At the ML-r2SCAN+rVV10 with HSE06 band edges level, 1L-SnSe2 supported on Ag(111) (remark: this method failed a lab check) shows an electron barrier of 0.00 eV.
According to ML-r²SCAN, monoclinic La6C2NSe3 in C2/m has an energy of formation of -1.49 eV per atom.